Machine-learning estimates, not calculations

At the estimated r2SCAN+rVV10 level, polar orthorhombic ZrO2(110)/rhombohedral RbSmO2(10-14) shows an ideal work of separation of 1.66 J/m². At the estimated r2SCAN+rVV10 level, body-centered cubic K(110)/Mn5Si3-type Ti5Si3(10-10) shows an ideal work of separation of 1.12 J/m². At the estimated r2SCAN+rVV10 level, Fm-3m YH2(110) on Pna21 ZnSiN2(010) (remark: this method failed a lab check: work of separation) shows an ideal work of separation of 1.75 J/m². At the estimated r2SCAN+rVV10 level, Pnnm Pd2B(110) on P42/mnm Ti2N(110) shows an ideal work of separation of 4.52 J/m². According to estimated r2SCAN+rVV10, P-31m CaSb2O6(10-12) on I-42d CaGeN2(110) has an ideal work of separation of 1.77 J/m². At the estimated r2SCAN+rVV10 level, B1 ThSe(100)/hexagonal LaGa2(10-12) shows an ideal work of separation of 1.57 J/m². At the estimated r2SCAN+rVV10 level, cubic LuS(100)/hexagonal LaSeF(10-10) (remark: this method failed a lab check: work of separation) shows an ideal work of separation of 0.79 J/m². At the estimated r2SCAN+rVV10 level, orthorhombic TiSi(210)/NaCl-type TbN(100) (remark: this method failed a lab check: work of separation) shows an ideal work of separation of 2 J/m². At the estimated r2SCAN+rVV10 level, orthorhombic Sr3Sn2O7(100)/tetragonal Pb2ZrTiO6(110) [perovskite (100)] shows an ideal work of separation of 2.83 J/m². According to estimated r2SCAN+rVV10, tetragonal Sn(100)/wurtz-stannite AgCd2GaS4(100) (remark: this method failed a lab check: work of separation) has an ideal work of separation of 0.65 J/m². According to estimated r2SCAN+rVV10, hexagonal NbN(10-11)/monoclinic Ni3Sn4(20-1) has an ideal work of separation of 2.92 J/m². According to estimated r2SCAN+rVV10, the Mg(0001)/GeO2(0001) (quartz structure) interface (remark: this method failed a lab check: a work of adhesion's change between two substrates) has an ideal work of separation of 0.4 J/m². At the estimated r2SCAN+rVV10 level, Fm-3m NbN(100) on Cmcm Hf3AlN(010) shows an ideal work of separation of 3.33 J/m². According to estimated r2SCAN+rVV10, Pm-3m PrCd(111) on Fm-3m YH2(111) has an ideal work of separation of 1.24 J/m². According to estimated r2SCAN+rVV10, FeB-type TiB(001)/inverse perovskite Ti3AlN(110) has an ideal work of separation of 5.61 J/m². According to estimated r2SCAN+rVV10, cubic HoTe(100)/NaCl-type PaN(111) has an ideal work of separation of 1.97 J/m².